These notes report only estimates from a machine-learned model of what the named methods would give, not calculations or measurements. Some random noise has been added.

Result for a vacancy whose nearest neighbours include one Te and three Mg in Si (Fd-3m), ML-estimated HSE06 level, full dissociation energy (cost of separating the cluster into a vacancy and individual dopants, all neutral): 7.60 eV.
Applied to Li on the W sublattice adjacent to C substituting for W in bulk 2H-WS2 (remark: all defects neutral), ML-estimated HSE06 gives the pairwise binding energy as about 1.34 eV.
ML-estimated r2SCAN bulk-to-interface segregation energy for Ga at a site normally held by Ge at the interface between VRh3 and Ge(001) (remark: an idealized interface): -0.44 eV.
Note on a layer of NiAl(110) on a substrate of BeAl2O4(100) (olivine structure) with Cr at a dose of 1.0e15 cm^-2 sandwiched between them (remark: not checked against measurements): relaxed separation work (lower of the values for leaving the impurity on the film or on the substrate) with ML-estimated r2SCAN is 1.8 J/m².
The ML-estimated r2SCAN result for the segregation energy (minimum dopant energy over interface sites minus its energy within the semiconductor) of Zr at an interstitial site in the interfacial region of Yb3Si5/Ge(001) (remark: an idealized interface) is about -1.7 eV.
We consider the TiN(001)-on-Zr-ended ZrB2(0001) (aluminium diboride structure) interface carrying B at a dose of 2.9e14 cm^-2 (remark: not checked against measurements), for which the ML-estimated r2SCAN film-substrate work of separation (including relaxation, with the impurity remaining on the surface where it is more stable) is about 2.3 J/m².
Entry for Au(111) bonded to PdSi(111) (MnP structure) with 4.5 atoms of Cl per square nanometre in between (remark: not checked against measurements): ML-estimated r2SCAN relaxed work of separation (impurity left on the energetically preferred surface) = about 0.4 J/m2.
Based on ML-estimated r2SCAN, the segregation energy (best interface site versus semiconductor bulk, negative values favour pile-up) for the Hf interstitial at the buried interface of NiP3-covered Si(110) (remark: an idealized interface) is estimated at -3.14 eV.
With ML-estimated HSE06, the pairing energy (isolated neutral defects minus neutral pair, positive if bound) for the Nb interstitial as a nearest neighbour of Co at an interstitial site in silicon is about 1.6 eV.
The predicted neutral binding energy (referenced to the two isolated neutral defects, positive if pairing is favoured) for a defect pair in silicon with substitutional Pt on the Si site next to Li at an interstitial site, using ML-estimated HSE06, is 1.5 eV.
Q: What is the ML-estimated r2SCAN work of separation (relaxed separated slabs minus the joined interface, per unit area, with the impurity on its preferred side) for Cu(001) deposited over 3.8 atoms of Ti per square nanometre on ZrC(110) (rock salt structure) (remark: not checked against measurements)? A: 2.8 J/m².
Modelling the nearest-neighbour pair of one Ni atom in place of a host Sn atom and the V_O defect in SnO2 (P42/mnm) (remark: all defects neutral) with ML-estimated HSE06, one finds that the pair binding energy is 2.6 eV.
In the case of an extra F atom between lattice sites next to substitutional Sn on the Zn site in zinc-blende ZnSe, the neutral-pair binding energy (positive when the pair is more stable than its separate neutral parts) from ML-estimated HSE06 is 3.31 eV.
The ML-estimated r2SCAN number for the relaxed film-substrate work of separation of the Ag(111)/B-ended aluminium diboride-type TiB2(0001) boundary decorated with 10.8 atoms/nm² of S (remark: not checked against measurements) is about 0.7 J/m2.
What does ML-estimated r2SCAN give for the interface segregation energy (lowest-energy interface site minus semiconductor bulk site) of the Pt_i defect at the buried interface of GdSi2 (ThSi2 type)-covered Si(110) (remark: an idealized interface)? -3.4 eV.
For the Ti interstitial at the interface of WGe2 on Si(110) (remark: an idealized interface), the interfacial segregation energy expected from ML-estimated r2SCAN is -1.3 eV.
Checked the ML-estimated r2SCAN interface segregation energy for the Pt_i defect at the boundary between Si(001) and a film of RhGa (remark: an idealized interface) and got about -2.83 eV.
